Approximate values: calculated results with some random noise added.

The approximate HSE06 result for the metastable (3-/4-) transition level above the valence band of Al on Hf's site next to Ta on Hf's site in HfZrO4 (Pc, an ordered alloy) (remark: some electrons of Al_Hf–Ta_Hf(-4) may be the host's own; Al_Hf–Ta_Hf(-4) may not be converged) is about 5.0 eV.
In this work, the metastable (4+/3+) transition level above the valence band for the N_O-Ta_Zr complex in monoclinic zirconium dioxide (P21/c) at the approximate r2SCAN level is about 0.5 eV.
In the approximate HSE06 description of the Ga_Hf-W_Hf complex in HfZrO4 (HZO) (Pc, ordered mixed crystal) (remark: a level of Ga_Hf–W_Hf may be missing), the metastable (5-/6-) transition level above the valence band is 5.07 eV.
For the S_N-S_N complex in BN (boron nitride) (F-43m), the metastable (2+/+) double donor level above the valence band expected from approximate PBE0 is about 5.4 eV.
The entry for Ga on Hf's site next to La on Hf's site in HfZrO4 (Pc, an ordered alloy) records the approximate r2SCAN metastable (-/2-) double acceptor level above the valence band as 1.08 eV.
